Hf2Li4S3Se3 (P-31m, #162)
functional: ML-DFT-r2SCAN
ε_inf: 6.77

Cu3H6I2MgO6 (P-3m1, #164)
functional: ML-r2SCAN+rVV10
electron effective mass m*: 10.9 m₀

SeTe2Y2 (R-3m, #166)
functional: ML-r2SCAN and r2SCAN+rVV10
ε_inf: 7.62

RhSSn (P21/c, #14), N on the S site
functional: ML-r2SCAN with HSE06 band edges
remark: further charges may be stable
E(0/-) - E_VBM: 0.11 eV